Learned estimates of DFT results (not first-principles results)

Q: What does ML-r2SCAN give for YNi8Al4 (I4/mmm)?
A: The absorption of a small sphere in water (400 to 700 nm) is 18.7 μm²/μm³.

Task: estimate the ML-r2SCAN result for Mn2Co4Ga (P63/mmc).
Answer: absorption of a small sphere in water (400 to 700 nm) 15.2 μm²/μm³

Task: estimate the ML-r2SCAN result for Y2CuAl (P4/mmm).
Answer: absorption of a small sphere in water (400 to 700 nm) 16.5 μm²/μm³

Task: estimate the ML-r2SCAN result for SrAu3In4 (P4/mmm).
Answer: absorption of a small sphere in water (400 to 700 nm) 15.8 μm²/μm³

Task: estimate the ML-r2SCAN result for ZnGa (Cmcm).
Answer: absorption of a small sphere in water (400 to 700 nm) 3.83 μm²/μm³

Q: What does ML-r2SCAN give for AuZn3 (Pmmn)?
A: The absorption of a small sphere in water (400 to 700 nm) is 9.4 μm²/μm³.

Task: estimate the ML-r2SCAN result for Cr4PtN2 (Cmcm).
Answer: absorption of a small sphere in water (400 to 700 nm) 13.7 μm²/μm³

Task: estimate the ML-r2SCAN+rVV10 result for BaLa7Mg2Sb4Te6 (P4/mmm).
Answer: absorption of a small sphere in water (400 to 700 nm) 8.67 μm²/μm³

Q: What does ML-r2SCAN give for Fe2Ga2Ge (C2/m)?
A: The absorption of a small sphere in water (400 to 700 nm) is 10.5 μm²/μm³.

Q: What does ML-r2SCAN give for SrMg4Pt (Pmma)?
A: The absorption of a small sphere in water (400 to 700 nm) is 25.9 μm²/μm³.

Task: estimate the ML-r2SCAN result for Ce2Pt9Al16 (Immm).
Answer: absorption of a small sphere in water (400 to 700 nm) 18.4 μm²/μm³

Task: estimate the ML-r2SCAN result for BaTaZn17 (P21/m).
Answer: absorption of a small sphere in water (400 to 700 nm) 9.2 μm²/μm³

Task: estimate the ML-r2SCAN result for Mg4RuAu (I422).
Answer: absorption of a small sphere in water (400 to 700 nm) 16.4 μm²/μm³

Task: estimate the ML-r2SCAN result for Sc10Ga5Pd3 (P422).
Answer: absorption of a small sphere in water (400 to 700 nm) 18.7 μm²/μm³

Task: estimate the ML-r2SCAN result for BiHfIn2 (P4/mmm).
Answer: absorption of a small sphere in water (400 to 700 nm) 12.8 μm²/μm³

Q: What does ML-r2SCAN give for TeCu6Zn (P4/mmm)?
A: The absorption of a small sphere in water (400 to 700 nm) is 21.3 μm²/μm³.

Task: estimate the ML-r2SCAN result for TiPt5 (Cmmm).
Answer: absorption of a small sphere in water (400 to 700 nm) 8.11 μm²/μm³

Task: estimate the ML-r2SCAN result for IrCu2Au6 (C2/m).
Answer: absorption of a small sphere in water (400 to 700 nm) 18.9 μm²/μm³

Q: What does ML-r2SCAN give for O4Mg3Ir2 (P2/m)?
A: The absorption of a small sphere in water (400 to 700 nm) is 29.4 μm²/μm³.

Task: estimate the ML-r2SCAN result for ScZn2Ag (Fm-3m).
Answer: absorption of a small sphere in water (400 to 700 nm) 19.7 μm²/μm³

Q: What does ML-r2SCAN+rVV10 give for Gd5Te10Ir2Pt2 (I4/mmm)?
A: The absorption of a small sphere in water (400 to 700 nm) is 11.4 μm²/μm³.

Task: estimate the ML-r2SCAN result for Ba2Pd3Ga6 (P21/m).
Answer: absorption of a small sphere in water (400 to 700 nm) 22.1 μm²/μm³

Task: estimate the ML-r2SCAN result for Fe7CoSi4Au4 (P4/m).
Answer: absorption of a small sphere in water (400 to 700 nm) 15.9 μm²/μm³

Task: estimate the ML-r2SCAN result for YMgGe2 (R-3m).
Answer: absorption of a small sphere in water (400 to 700 nm) 13.4 μm²/μm³